Surrogate-model predictions (not first-principles results):

With ML-r2SCAN+rVV10, we obtain for a film of Al$_{3}$Sc(111) on La$_{2}$SiO$_{5}$(100) (remark: this method failed a lab check) an ideal work of separation of 1.05 J/m².